# Surrogate-model predictions for possibly hypothetical materials

[ML-r2SCAN shifted to the HSE06 gap] sodium gold fluoride Na₅AuF₆ (#12): long-wavelength index of refraction = 1.511
[ML-r2SCAN+rVV10 shifted to the HSE06 gap] cesium scandium sulfide CsScS₂ (#166): long-wavelength index of refraction = 2.29
[ML-r2SCAN shifted to the HSE06 gap] BaDyFeO4 (C2): long-wavelength index of refraction = 2.02
[ML-r2SCAN+rVV10 shifted to the HSE06 gap] calcium monotelluride (#194): long-wavelength index of refraction = 2.39
[ML-r2SCAN shifted to the HSE06 gap] Sr₂P₆O₁₁ (#1): long-wavelength index of refraction = 1.76
[ML-r2SCAN shifted to the HSE06 gap] sodium barium vanadium oxide Na₂BaV₄O₁₂ (#125): long-wavelength index of refraction = 1.90
[ML-r2SCAN shifted to the HSE06 gap] La₂H₄Se (#166): long-wavelength index of refraction = 2.50
[ML-r2SCAN shifted to the HSE06 gap] Sr₂Ca₄H₉ClF₂ (#143): long-wavelength index of refraction = 1.83
[ML-r2SCAN+rVV10 shifted to the HSE06 gap] tungstyl chloride (#26): long-wavelength index of refraction = 2.10
[ML-r2SCAN shifted to the HSE06 gap] Ba₃CaAtO₆ (#167): long-wavelength index of refraction = 2.03
[ML-r2SCAN shifted to the HSE06 gap] TeSeO4 (Cc): long-wavelength index of refraction = 2.09
[ML-r2SCAN+U+rVV10 shifted to the HSE06 gap] cesium calcium vanadium bromide CsCaVBr₆ (#163): long-wavelength index of refraction = 1.74
[ML-r2SCAN shifted to the HSE06 gap + SOC] Sr2BiYS5 (Cmc21): long-wavelength index of refraction = 2.65
[ML-r2SCAN shifted to the HSE06 gap] TmCrO₄Cl (#12): long-wavelength index of refraction = 2.07
[ML-r2SCAN+U shifted to the HSE06 gap] ScIn2Fe2F12 (P21/m): long-wavelength index of refraction = 1.61
[ML-r2SCAN+rVV10 shifted to the HSE06 gap] S8H10BrN3O2 (Cc): long-wavelength index of refraction = 1.91